Surrogate-model predictions

At the ML-predicted HSE06 level, Sn on Al's site next to interstitial O in α-Al2O3 shows a binding energy of the +2 complex of -0.35 eV. According to ML-predicted HSE06, the nearest-neighbour pair of an extra Co atom between lattice sites and Mg occupying one In site in bixbyite In2O3 has a binding energy (positive if they attract) (Mg_In(0) + Co_i(+2) → Mg_In–Co_i(+2)) of 1.61 eV.